## antiperovskite Ti$_3$AlC (100) on β-Mg$_2$Si (110), coincidence cell 2
ML-r2SCAN+rVV10 results
shortest film–substrate distance: 2.27 Å

## C49 ZrSi$_2$ (001) on L12 ScRh$_3$ (100), coincidence cell 4
ML-r2SCAN+rVV10 results
shortest film–substrate distance: 2.23 Å

## trigonal HfS$_2$ (0001) on tetragonal BaTiO$_3$ (100)
ML-r2SCAN+rVV10 results
shortest film–substrate distance: 2.90 Å

## emplectite BiCuS$_2$ (100) on orthorhombic ZnSiN$_2$ (010)
ML-r2SCAN+rVV10 results
shortest film–substrate distance: 2.06 Å